# A fitted model's guesses

La₂MgCdTe₅ in Cmc2₁, #36, Cd-site Li by ML-DD-RSH-CAM (remark: further charges may be stable) → (0/−) defect level above the top of the valence band 0.00 eV
Cd2ZnCaTe4 in I-42m by ML-r²SCAN → formation energy per atom -0.78 eV/atom
Sc₄RhSb in P2₁/m, #11 by ML-r²SCAN → incompressibility 79 GPa
SrBi₂O₄(100) [C2/m]/SiO₂(100) [I4̄2d] interface, fit 2 by ML-r2SCAN+rVV10 (remark: this method failed a lab check) → work of interfacial separation 1.37 J/m^2